# Estimates from a network trained on simulations for possibly hypothetical materials

At the ML-DFT (r2SCAN) level, Tc3Si on amorphous HfO2 (remark: a learned potential made the glass) shows an ideal work of separation with unrelaxed surfaces of 2.06 J m-2.